Output of a DFT surrogate for materials that may not exist (not calculations).

Crystal  Symmetry  Case  Functional  Result
orthorhombic Sc8Ru2Ga  Imm2  -  ML-DFT-r2SCAN  spectral width of the hyperbolic regime 0.000 eV
cubic CuMnIrGe  F-43m  -  ML-DFT-r2SCAN  ε′(633 nm) 3.4
rhombohedral SrSnS2  R-3m  -  ML-DFT-r2SCAN  mean atomic volume 26.1 Å³/atom
orthorhombic LuScNbCo8W  Immm  -  ML-DFT-r2SCAN  Debye temp. 365 K
Mn2Sc2S5  C2/m  -  ML-r²SCAN+rVV10  predicted minimum direct band gap 1.24 eV
monoclinic Y2CoGa3  Cm  -  ML-DFT-r2SCAN  heat of formation with spin-orbit effects included -0.59 eV/atom
monoclinic Y3Co4  C2/m  -  ML-DFT-r2SCAN  square root of the mean-square Fermi velocity 2.00 ×10⁵ m/s
triclinic Y3V6Ge2Ir3Rh10  P1  -  ML-DFT-r2SCAN  imaginary part of the interband dielectric function at 0.5 eV 62
Y7Ti7Te12Pt12  P-3m1  -  ML-r²SCAN+rVV10  elastic modulus c33 102 GPa
hexagonal neodymium orthoantimonate  P-62c  -  ML-r²SCAN shifted to the HSE06 gap  Vd 40.6
(001) tetragonal Pb2NiF6 surface  I4/mmm  from the bulk band edges  ML-r²SCAN+U  EA 2.19 eV
R32 Ni3S2(10-11) on P63/mcm Ti5Si3(0001)  -  -  ML-r²SCAN+rVV10  Φ(Ni3S2) − Φ(Ti5Si3) 1.83 eV
monoclinic Mg2Sc2O5  P2/m  -  ML-r²SCAN shifted to the HSE06 gap  Vd 43.8
monoclinic Ge2SiSb3  C2/m  -  ML-r²SCAN+D4  mean atomic volume 28.8 Å³/atom
(100) orthorhombic AgMn(SO3)2 surface  Pna21  -  ML-r²SCAN+U  predicted surface band gap 2.95 eV
Y4AgMg3  Pm  -  ML-DFT-r2SCAN  transverse contraction ratio 0.298
orthorhombic Y2In3  Cmce  -  ML-DFT-r2SCAN  reflectivity (633 nm) 52.6 %
rhombohedral TiMg2Ge4Zn  R-3m  -  ML-DFT-r2SCAN  ⟨ε2^inter⟩ (800–2500 nm) 31.5
trigonal Hf2Ag2Te6Pd9Pt2  P3  -  ML-DFT-r2SCAN  volumetric mass density 10.5 g/cm³
trigonal V4In9Sn9MoW  P3  -  ML-DFT-r2SCAN  mean atomic volume 23.4 Å³/atom
monoclinic K4MnTlNiCl9  P21  -  ML-r²SCAN+U  highest zone-centre LO frequency 287 1/cm
TaFeRh  Amm2  -  ML-DFT-r2SCAN  imaginary part of the interband dielectric function at 5 eV 12.1
trigonal HfZrWC3  P3m1  -  ML-DFT-r2SCAN  square root of the mean-square Fermi velocity 4.97 ×10⁵ m/s
Al6Si10GeRu4  C2  -  ML-DFT-r2SCAN  Young's modulus E 218 GPa